Approximate values from a learned model (not first-principles results).

[ML-r²SCAN] amorphous Sr32As31Ba37 (remark: a learned potential made the glass): static dielectric constant = 18.2
[ML-r²SCAN] amorphous 55.9TiO2-24.2Al2O3-19.9HfO2 (mol%) (remark: a learned potential made the glass): static dielectric constant = 18.2
[ML-r²SCAN] amorphous Al86Se14 oxide (remark: a learned potential made the glass): static dielectric constant = 8.9
[ML-r²SCAN] amorphous 65.8SiO2-18.1Y2O3-16.1Sc2O3 (mol%) (remark: a learned potential made the glass): static dielectric constant = 10.5
[ML-r²SCAN] amorphous 64.2ZrO2-20.4Al2O3-12.3HfO2-3.1Nb2O5 (mol%) (remark: a learned potential made the glass): static dielectric constant = 18.6
[ML-r²SCAN] amorphous Si0.83Li0.12Al0.05O0.954N0.56 (remark: a learned potential made the glass): static dielectric constant = 6.13
[ML-r²SCAN] amorphous Si0.83Al0.12Zr0.05O0.89N0.7 (remark: a learned potential made the glass): static dielectric constant = 6.99
[ML-r²SCAN] amorphous Te69Zn26Al5 oxide (remark: a learned potential made the glass): static dielectric constant = 17.7